Properties predicted by machine learning for known or invented materials (not first-principles results).

compound; theory; ΔG_seg (bulk → GB) [eV]
Mo in the Rh matrix (T = 450 K); ML-r²SCAN; -0.17
H in the Ru matrix (T = 500 K); ML-r²SCAN; -0.51
Te in the Pt matrix (T = 600 K); ML-r²SCAN; -0.75
Y in Cu at 850 K; ML-r²SCAN; -1.40
La in the Ni matrix (T = 400 K); ML-r²SCAN; -2.19
F in the Pt matrix (T = 750 K); ML-r²SCAN; -0.60
Sn in the Ru matrix (T = 650 K); ML-r²SCAN; -0.69
Mg in the Ru matrix (T = 800 K); ML-r²SCAN; -0.56